Values estimated by a neural network for real and hypothetical materials

At the ML-r²SCAN+rVV10 level, the PtSb (101̄0) (P6₃/mmc)/Cr₃C₂ (100) (Pnma) interface shows a contact potential Vc of 0.34 eV. According to ML-r²SCAN+rVV10, the WSi₂ (001) (I4/mmm)/Mo₂B (001) (I4/mcm) interface, coincidence cell 4 has a contact potential Vc of -0.36 eV. At the ML-r²SCAN+rVV10 level, the Zr₂Ni (211) (I4/mcm)/Al (100) (Fm3̄m) interface shows a contact potential Vc of -0.36 eV. At the ML-r²SCAN+rVV10 level, the NbC (100) (Fm3̄m)/Ag₂F (011̄1) (P3̄m1) interface shows a contact potential Vc of -0.98 eV. According to ML-r²SCAN+rVV10, Im-3m Fe(110) on P21/m HfTe3(001) has a contact potential Vc of 0.05 eV. At the ML-r²SCAN+rVV10 level, the TiAl (110) (P4/mmm)/Fe (111) (Im3̄m) interface shows a contact potential Vc of 0.30 eV. At the ML-r²SCAN+rVV10 level, the NbPd₃ (112) (I4/mmm)/Au (111) (Fm3̄m) interface shows a contact potential Vc of -0.28 eV. According to ML-r²SCAN+rVV10, I4/m Nb4N5(100) on Fm-3m Pb(110) has a contact potential Vc of -0.38 eV. According to ML-r²SCAN+rVV10, P63/mmc La(0001) on Pm-3m ZrIr3(111) has a contact potential Vc of -1.39 eV. According to ML-r²SCAN+rVV10, the ScRh₃ (100) (Pm3̄m)/TiAl₃ (101) (I4/mmm) interface, coincidence cell 2 has a contact potential Vc of 0.54 eV. According to ML-r²SCAN+rVV10, the TiGa₃ (101) (I4/mmm)/MoSi₂ (001) (I4/mmm) interface has a contact potential Vc of -0.18 eV. At the ML-r²SCAN+rVV10 level, the FePt (001) (P4/mmm)/TaSb₂ (201̄) (C2/m) interface shows a contact potential Vc of -0.21 eV. According to ML-r²SCAN+rVV10, P63/mmc AlTi4N3(0001) on Fm-3m Ag(111) has a contact potential Vc of 0.38 eV. At the ML-r²SCAN+rVV10 level, the NbRu (101) (P4/mmm)/Mo₂C (101) (Pbcn) interface shows a contact potential Vc of 0.35 eV. According to ML-r²SCAN+rVV10, the NiAl (110) (Pm3̄m)/YRh₂ (110) (Fd3̄m) interface has a contact potential Vc of 0.66 eV. According to ML-r²SCAN+rVV10, the NdB₆ (111) (Pm3̄m)/Ru (0001) (P6₃/mmc) interface has a contact potential Vc of -1.07 eV. According to ML-r²SCAN+rVV10, the TaN (101̄0) (P6̄2m)/Nb₂AlC (0001) (P6₃/mmc) interface has a contact potential Vc of -0.57 eV. According to ML-r²SCAN+rVV10, the Ir₃Si₄ (100) (Pnma)/YAg (110) (Pm3̄m) interface has a contact potential Vc of 1.28 eV. According to ML-r²SCAN+rVV10, the BaPd (010) (Cmcm)/Co (111) (Fm3̄m) interface has a contact potential Vc of -2.92 eV. According to ML-r²SCAN+rVV10, the Sn (100) (I4₁/amd)/Cu (100) (Fm3̄m) interface, coincidence cell 2 has a contact potential Vc of -0.49 eV. At the ML-r²SCAN+rVV10 level, the Pt (110) (Fm3̄m)/Au (111) (Fm3̄m) interface shows a contact potential Vc of 0.17 eV. According to ML-r²SCAN+rVV10, the NdPt₂ (100) (Fd3̄m)/TaNi₂ (112) (I4/mmm) interface has a contact potential Vc of -0.38 eV. According to ML-r²SCAN+rVV10, the Sc₅Si₃ (0001) (P6₃/mcm)/Cu (111) (Fm3̄m) interface, coincidence cell 2 has a contact potential Vc of -1.74 eV. At the ML-r²SCAN+rVV10 level, the Ag₃Sn (100) (Pmmn)/YB₆ (110) (Pm3̄m) interface, coincidence cell 4 shows a contact potential Vc of -0.28 eV.